* film of titanium nitride (001) on lithium chloride (110): ML-r2SCAN+rVV10 (remark: this method failed a lab check) ideal work of separation 0.47 J m-2
* film of antimony(0001) on TiO2-terminated strontium titanate (001): ML-r2SCAN+rVV10 (remark: this method failed a lab check) ideal work of separation 0.42 J m-2
* film of sodium(110) on molybdenum diboride (101̄4): ML-r2SCAN+rVV10 (remark: this method failed a lab check) ideal work of separation 1.60 J m-2
* film of tungsten(110) on VSi-terminated trivanadium silicide (001): ML-r2SCAN+rVV10 (remark: this method failed a lab check) ideal work of separation 5.22 J m-2
* film of antimony(0001) on aluminum fluoride (112̄0): ML-r2SCAN+rVV10 (remark: this method failed a lab check) ideal work of separation 0.19 J m-2
* film of platinum(001) on iridium monosilicide (010): ML-r2SCAN+rVV10 (remark: this method failed a lab check) ideal work of separation 4.45 J m-2
* film of copper(001) on Ti-terminated pentatitanium trisilicide (0001): ML-r2SCAN+rVV10 (remark: this method failed a lab check) ideal work of separation 3.28 J m-2
* film of antimony(0001) on sodium chloride (110): ML-r2SCAN+rVV10 (remark: this method failed a lab check) ideal work of separation 0.23 J m-2
* film of beryllium(0001) on Ti-terminated titanium aluminum carbide 312 (0001): ML-r2SCAN+rVV10 (remark: this method failed a lab check) ideal work of separation 4.40 J m-2
* Ag(001) on CaWO4(112) (scheelite structure): ML-r2SCAN+rVV10 (remark: this method failed a lab check) ideal work of separation 0.55 J m-2
* film of copper(111) on osmium diboride (110): ML-r2SCAN+rVV10 (remark: this method failed a lab check) ideal work of separation 3.49 J m-2
* film of titanium aluminide (101) on pentamolybdenum trisilicide (101): ML-r2SCAN+rVV10 (remark: this method failed a lab check) ideal work of separation 4.01 J m-2
* film of tungsten(110) on vanadium monoboride (101): ML-r2SCAN+rVV10 (remark: this method failed a lab check) ideal work of separation 5.29 J m-2
* film of tin(100) on YB-terminated yttrium diboride (112̄1): ML-r2SCAN+rVV10 (remark: this method failed a lab check) ideal work of separation 1.87 J m-2
* film of CuAu(101) on lanthanum phosphate (010): ML-r2SCAN+rVV10 (remark: this method failed a lab check) ideal work of separation 0.56 J m-2
* film of platinum(111) on vanadium nitride (110): ML-r2SCAN+rVV10 (remark: this method failed a lab check) ideal work of separation 3.57 J m-2
* Mo(110) on Ti-ended Ti3SiC2(0001) (312 MAX structure): ML-r2SCAN+rVV10 (remark: this method failed a lab check) ideal work of separation 5.01 J m-2
* film of lead(001) on boron oxide (011̄1): ML-r2SCAN+rVV10 (remark: this method failed a lab check) ideal work of separation 0.20 J m-2
* film of hafnium(0001) on SnO2-terminated barium stannate (001): ML-r2SCAN+rVV10 (remark: this method failed a lab check) ideal work of separation 3.90 J m-2
* film of strontium(001) on V-terminated vanadium diboride (0001): ML-r2SCAN+rVV10 (remark: this method failed a lab check) ideal work of separation 1.87 J m-2
* Pb(111) on BaF2(111) (fluorite structure): ML-r2SCAN+rVV10 (remark: this method failed a lab check) ideal work of separation 0.29 J m-2
* film of iridium(001) on strontium fluoride (110): ML-r2SCAN+rVV10 (remark: this method failed a lab check) ideal work of separation 0.61 J m-2
* film of palladium(111) on tin monoxide (001): ML-r2SCAN+rVV10 (remark: this method failed a lab check) ideal work of separation 2.27 J m-2
* film of Pt₃Sn(111) on calcium fluoride (110): ML-r2SCAN+rVV10 (remark: this method failed a lab check) ideal work of separation 0.57 J m-2
* Ni(001) on IrO2(110) (rutile structure): ML-r2SCAN+rVV10 (remark: this method failed a lab check) ideal work of separation 3.12 J m-2
* Ni(001) on WO3(−101) (monoclinic tungsten trioxide structure): ML-r2SCAN+rVV10 (remark: this method failed a lab check) ideal work of separation 1.06 J m-2
* film of osmium(0001) on niobium nitride (110): ML-r2SCAN+rVV10 (remark: this method failed a lab check) ideal work of separation 4.34 J m-2
* film of bismuth(0001) on Ti-terminated pentatitanium trisilicide (0001): ML-r2SCAN+rVV10 (remark: this method failed a lab check) ideal work of separation 1.72 J m-2
* film of niobium(110) on diplatinum silicide (112): ML-r2SCAN+rVV10 (remark: this method failed a lab check) ideal work of separation 4.20 J m-2
* film of tin(100) on dimolybdenum carbide (110): ML-r2SCAN+rVV10 (remark: this method failed a lab check) ideal work of separation 2.80 J m-2
* film of lithium(110) on tungsten disilicide (001): ML-r2SCAN+rVV10 (remark: this method failed a lab check) ideal work of separation 2.42 J m-2
* film of aluminum(111) on niobium carbide (001): ML-r2SCAN+rVV10 (remark: this method failed a lab check) ideal work of separation 1.76 J m-2